Estimates, from a fitted model

# ML-estimated highest optical phonon frequency [cm⁻¹]; ML-estimated Debye temperature [K]; ML-estimated bulk modulus K [GPa]; ML-estimated volume per atom [Å³]
CsNd2I5 151 115 16 42.4
Cs2V3.6Ga0.4Pd3O14 944 272 41 16.55
Co0.03Eu0.97Te 119 186 40 35.4
MnMg2SO6 1187 509 80 11.87
LiSiSeN [Pnma] 957 408 63 15.69
NaCSe0.94NO0.06 2219 186 14 20.6
AsI5 240 101 9 41.5
Mn5N6 699 562 140 9.95
SrCaAl4O8 920 556 100 12.83
PrYO3 599 442 150 14.81
Sr2Li2Ga4Pb 322 267 42 23.1
Mn2CdSe3 221 193 51 25.6
TbBi3SICl9 341 157 26 28.5
Hf0.96Zr0.04N1.33 729 464 230 10.87
NaAlAsO4Br0.04F0.96 [C2/c] 962 553 100 11.17
HgRh2S4 386 242 110 18.48